| compound | space group | method | K0 [GPa] |
|---|---|---|---|
| CaZrInCu5Au3 | P-6m2 | ML-r²SCAN | 111 |
| Ca4Te3Se | Cmmm | ML-r²SCAN | 43 |
| Ni2P | Fm-3m | ML-r²SCAN | 202 |
| Er4Re3Al5 | C2221 | ML-r²SCAN | 122 |